# Machine-learning estimates for real and hypothetical materials (not simulated directly)

When the (01-15) surface of Cu3VTe3S in R3m is calculated with ML-RPBE, the RPBE adsorption energy of H is 0.25 eV. We ran ML-RPBE on the (001) surface of Cu$_3$Pt$_4$Sn in I4/mmm, #139 and found that its RPBE adsorption energy of H is -0.27 eV. We ran ML-DFT-r2SCAN on the (0001) surface of CuSiSr$_2$ in R3m, #160 and found that its E$_{ads}$(F) from r2SCAN is -3.12 eV. We ran ML-RPBE on the (111) surface of AlInNi$_2$ in P4/mmm, #123 and found that its E$_{ads}$ of OH (RPBE) is -0.34 eV. When the (01-1) surface of InPt12Ac10Po13 in P1 is calculated with ML-RPBE, the RPBE adsorption energy of O is -0.28 eV. We ran an ML model of the study of adsorption in HSE06 (starting from r2SCAN's structures) on the (110) surface of LiTmCu4 in F-43m and found that its HSE06-calculated oxygen adsorption energy ΔE_O is -2.05 eV. We ran ML-DFT-r2SCAN on the (001) surface of Ir$_{18}$MgSc$_3$Zn$_2$ in Pmm2, #25 and found that its E$_{ads}$(H) from r2SCAN is -0.63 eV. When the (001) surface of S$_4$Ti$_5$ in I4/m, #87 is calculated with ML-DFT-r2SCAN, the E$_{ads}$(F) from r2SCAN is -2.02 eV. We ran an ML model of the study of adsorption in HSE06+D4 (starting from r2SCAN's structures) on the (10-1) surface of As$_2$MoO$_{10}$Se$_2$ in C2/c, #15 and found that its energy of adsorption of OH from the D4-corrected HSE06 hybrid functional is 1.98 eV. We ran ML-DFT-r2SCAN on the (210) surface of AlGaGe$_2$Ru$_4$ in Pm, #6 and found that its ΔE$_{ads}$(NH$_2$) at the r²SCAN level is -0.57 eV. When the (113) surface of Ti4SiGeAs6 in Amm2 is calculated with ML-RPBE, the RPBE adsorption energy of N is -0.26 eV. We ran an ML model of the study of adsorption in HSE06 (starting from r2SCAN's structures) on the (001) surface of Al$_7$In$_{37}$Nb$_8$Ti$_2$ in P-1, #2 and found that its HSE06-calculated hydrogen adsorption energy ΔE_H is -0.14 eV. When the (010) surface of AgCaO$_2$ in Cmme, #67 is calculated with ML-RPBE, the RPBE adsorption energy of Cl is -0.23 eV. When the (103) surface of C$_7$HfHo$_2$Sc$_2$Ta$_3$ in I4mm, #107 is calculated with ML-RPBE, the E$_{ads}$ of OH (RPBE) is -1.52 eV. When the (0001) surface of CaSe$_8$Ta$_4$ in P6$_3$/mmc, #194 is calculated with ML-DFT-r2SCAN, the E$_{ads}$(H) from r2SCAN is 0.01 eV. We ran an ML model of the study of adsorption in HSE06 (starting from r2SCAN's structures) on the (110) surface of praseodymium orthotantalate in I4$_1$/amd, #141 and found that its HSE06-calculated hydrogen adsorption energy ΔE_H is 1.47 eV.